Surrogate-model predictions for possibly hypothetical materials

[ML-DFT (r2SCAN)] lanthanum molybdenum carbide (La3MoC7) [No. 63]: ρ0 × λ = 38.6 ×10⁻¹⁶ Ω m²
[ML-DFT (r2SCAN)] titanium palladium boride (TiPd15B8) [No. 8]: ρ0 × λ = 25.6 ×10⁻¹⁶ Ω m²
[ML-DFT (r2SCAN)] intermetallic Zn8Cu3Au2 [No. 65]: ρ0 × λ = 11.0 ×10⁻¹⁶ Ω m²
[ML-DFT (r2SCAN)] intermetallic Mg2CuZn3 [No. 194]: ρ0 × λ = 12.9 ×10⁻¹⁶ Ω m²